Approximate values from a learned model for materials that may not exist (not calculations)

We ran ML-r²SCAN+rVV10 with HSE06 band edges on Be(0001)/ZnWO4(010) and found that its electron barrier is 0.58 eV. We ran ML-r²SCAN+rVV10 on amorphous Ti66Ge34 oxide (remark: a learned potential made the glass) and found that its formation energy is -2.74 eV/atom. When Cr3Rh on amorphous SiO2 is calculated with ML-r2SCAN (remark: a learned potential made the glass), the unrelaxed work of separation is 1.21 J/m². We ran ML-r2SCAN on Ca6MgRu2O12 (space group C2/m) (remark: without LO-TO splitting) and found that its top optical phonon is 792 cm⁻¹. When amorphous Hf72In15Al13 oxide is calculated with ML-r2SCAN (remark: a learned potential made the glass), the static dielectric constant is 17.5. We ran ML-r2SCAN on Be3P4O13 (space group C2/c) and found that its mean electron mass is 0.57 electron masses. We ran ML-r2SCAN on intermetallic Zn5TiPt6 (space group I4/mmm, No. 139) and found that its plasma frequency is 4.95 eV. We ran ML-r2SCAN on non-crystalline N-Zr-Nb (20 at.% Zr and 11 at.% Nb, balance N) (remark: a learned potential made the glass) and found that its density is 5.35 g/cm³. When a ZnO/Al0.8125In0.1875N heterostructure, strained to GaN (0001) is calculated with ML-HSE06 + SOC (remark: this method failed a lab check), the hole barrier from the first layer into the second is 0.39 eV. We ran ML-r2SCAN on amorphous Sn44In39C17 oxide (remark: a learned potential made the glass) and found that its static dielectric constant is 14.2. We ran ML-r2SCAN on intermetallic YMgPd4 (space group Imm2, No. 44) and found that its energy of formation is -0.72 eV per atom. We ran ML-HSE06 on the (201) facet of calcium vanadium oxide Ca4V3O10 (space group Cmmm, No. 65) (from the bulk band edges) and found that its ionization potential is 5.29 eV. We ran ML-GW (G₀W₀@r²SCAN) on K(O2)4 (space group P1, No. 1) and found that its predicted band gap is 1.63 eV. We ran ML-r2SCAN on barium calcium carbonate (space group R3, No. 146) and found that its mean electron mass is 1.14 electron masses. We ran ML-r²SCAN with HSE06 band edges on Ge on N's site in Ga3AlN4 (space group Pm) (in the growth that favours it most) (remark: further charges may be stable) and found that its formation energy with Fermi level in mid gap is 5.69 eV. When Ir(111) on ReB2(11−20) (rhenium diboride structure) is calculated with ML-r²SCAN+rVV10 (remark: this method failed a lab check), the work of separation is 5.39 J/m². When Al3Sc(111)/diamond-type C(110) is calculated with ML-r²SCAN+rVV10 with HSE06 band edges, the electron barrier is 4.15 eV. We ran ML-HSE06 on Hg2SiS4 (space group I41/a, No. 88) and found that its predicted band gap is 2.34 eV. We ran ML-r2SCAN on iron in tantalum at 550 K and found that its free energy of segregation to grain boundaries is -0.92 eV. When a neutral barium vacancy (V_Ba) in BaRhSiN (space group P4/nmm, No. 129) (Ba-rich) is calculated with ML-r2SCAN, the defect formation energy is 3.71 eV. We ran ML-r²SCAN+rVV10 on the lithium barium tin sulfide Li2BaSnS4 (space group I-4, No. 82) and found that its bulk modulus is 38.1 GPa. We ran an ML model of a learned potential on non-crystalline Te-Se-Ge (36 at.% Se and 21 at.% Ge, balance Te) and found that its density is 4.76 g/cm³. We ran ML-r2SCAN on a neutral tellurium vacancy (Vac_Te) in Ge5Te(VTe4)6 (space group R-3, No. 148) (Te-rich) and found that its defect formation energy is 0.78 eV. When a neutral Zn vacancy in Y3Zn9SnGe (space group R-3m) (Zn-rich) is calculated with ML-r2SCAN, the defect formation energy is 0.50 eV.